Formula	Theory	Remark	Average bond distance [Å]
a-Mo–Zr–Al (61 at.% Mo, 20 at.% Zr and 19 at.% Al)	ML-r2SCAN	a learned potential made the glass	2.935
amorphous C60Co16H19N5 at 2.402 g/cm³	ML-r2SCAN+rVV10	a learned potential made the glass	1.641
non-crystalline Ge–Sb–Te (16 at.% Ge, 29 at.% Sb and 55 at.% Te)	ML-r2SCAN+rVV10	a learned potential made the glass	2.839
amorphous Hf50K50 oxynitride with 17% N	ML-r2SCAN+rVV10	a learned potential made the glass	2.445
amorphous B43P34Al23 oxide	ML-r2SCAN+rVV10	a learned potential made the glass	1.541
non-crystalline Ge–Sb–Se (40 at.% Ge, 25 at.% Sb and 35 at.% Se)	ML-r2SCAN+rVV10	a learned potential made the glass	2.577
non-crystalline SiZnOx (Si:Zn = 78:22)	ML-r2SCAN+rVV10	a learned potential made the glass	1.687
non-crystalline K0.52Al0.35Ge0.08P0.05Ox	ML-r2SCAN+rVV10	a learned potential made the glass	2.419
amorphous B59Si41 oxynitride with 50% N	ML-r2SCAN+rVV10	a learned potential made the glass	1.548
non-crystalline Al–Ta–Se (86 at.% Al, 6 at.% Ta and 8 at.% Se)	ML-r2SCAN+rVV10	a learned potential made the glass	2.692
non-crystalline W–Ge–Sb–S (4 at.% W, 24 at.% Ge, 50 at.% Sb and 22 at.% S)	ML-r2SCAN+rVV10	a learned potential made the glass	2.649
amorphous Pb37Se36Bi27 oxide	ML-r2SCAN+rVV10	a learned potential made the glass	2.237
amorphous Si41Li25B21Al13 oxide	ML-r2SCAN+rVV10	a learned potential made the glass	1.694
amorphous Ca33Si31Sc26In10 oxide	ML-r2SCAN+rVV10	a learned potential made the glass	2.116
non-crystalline Al0.39Si0.32Ge0.16Y0.13Ox	ML-r2SCAN+rVV10	a learned potential made the glass	1.843
amorphous Zr77B16Ga7	ML-r2SCAN	a learned potential made the glass	3.031